# Properties predicted by machine learning for possibly hypothetical materials (not simulated directly)

When vacancy-mediated magnesium self-diffusion in monoclinic SrLaMgNbO6 [Pc] (ion charge: 1, path: the easiest) is calculated with ML-r2SCAN on a learned potential's paths, the migration barrier Em is 3.15 eV. When Cd migration by the interstitial mechanism in CdTe [F-43m] (charge: 2, path: the easiest) is calculated with ML-HSE06 on a learned potential's paths, the migration barrier Em is 0.49 eV.